SmGaSb<sub>2</sub> in C222<sub>1</sub>, orthorhombic was studied in ML-DFT-PBEsol, where its resistivity ρ at 300 K equals 31.9 μΩ cm.

Within ML-PBEsol+SOC, Zr<sub>3</sub>VS<sub>4</sub> in C222, orthorhombic is found to have a resistivity ρ at 300 K of 75 μΩ cm.

Within ML-DFT-r2SCAN, TiNbN in P4/nmm is found to have a resistivity ρ at 300 K of 23.6 μΩ cm.

Within ML-DFT-r2SCAN, YRhBi<sub>2</sub> in Pmm2, orthorhombic is found to have a resistivity ρ at 300 K of 48 μΩ cm.